Q: What does ML-r²SCAN+rVV10 give for an α-Al (110)/skutterudite CoSb3 (110) stack (remark: this method failed a lab check)?
A: The separation work is 1.92 J m⁻².

Q: What does ML-r²SCAN with HSE06's shift give for non-crystalline Zr63Te11S26 (remark: a learned potential made the glass; this method failed a lab check)?
A: The predicted Tauc gap is 2.75 eV.